Surrogate-model predictions

With ML-predicted r2SCAN+rVV10, we obtain for InSe(0001) (P6$_3$/mmc) deposited on tetragonal AgLaOS(001) a work of separation W$_{sep}$ of 0.59 J m-2.
With ML-predicted r2SCAN+rVV10, we obtain for β-Co(111) deposited on tetragonal Ti$_3$Ge(101) a work of separation W$_{sep}$ of 3.94 J m-2.
Calculations on hexagonal MoP(10$\bar{1}$1) deposited on fcc Cu(100) with ML-predicted r2SCAN+rVV10 yield a work of separation W$_{sep}$ of 3.3 J m-2.
Calculations on Bi(0001) in contact with C-terminated tungsten carbide-type WC(0001) with ML-predicted r2SCAN+rVV10 (remark: this method has passed no lab check, and failed one on pairs that react) yield a work of separation W$_{sep}$ of 1.54 J m-2.
Calculations on I4/mmm In(101) on P-6m2 TaN(10-10) with ML-predicted r2SCAN+rVV10 yield a work of separation W$_{sep}$ of 1.08 J m-2.
Calculations on I-42d MgGeP2(100) on I-42d MgSiAs2(100) with ML-predicted r2SCAN+rVV10 yield a work of separation W$_{sep}$ of 2.32 J m-2.
With ML-predicted r2SCAN+rVV10, we obtain for B2 LiTl(110) deposited on orthorhombic CaCl$_2$(010) (remark: this method failed a lab check: work of separation) a work of separation W$_{sep}$ of 0.4 J m-2.
With ML-predicted r2SCAN+rVV10, we obtain for I4/mmm Ba4Sb2O(101) on R-3c IrF3(01-12) a work of separation W$_{sep}$ of 1.89 J m-2.
Calculations on fcc Cu(100) deposited on zinc-blende AgI(100) with ML-predicted r2SCAN+rVV10 (remark: this method failed a lab check: work of separation) yield a work of separation W$_{sep}$ of 1.01 J m-2.
With ML-predicted r2SCAN+rVV10, we obtain for Re(0001) in contact with O-terminated delafossite-type PtCoO$_2$(0001) (remark: this method has passed no lab check, and failed one on pairs that react) a work of separation W$_{sep}$ of 3.8 J m-2.
With ML-predicted r2SCAN+rVV10, we obtain for P63/mmc Co(10-11) on Fm-3m LiI(100) (remark: this method failed a lab check: work of separation) a work of separation W$_{sep}$ of 0.64 J m-2.
Calculations on tetragonal VNi$_3$(001) deposited on orthorhombic CaSnO$_3$(010) with ML-predicted r2SCAN+rVV10 (remark: this method failed a lab check: work of separation) yield a work of separation W$_{sep}$ of 3.43 J m-2.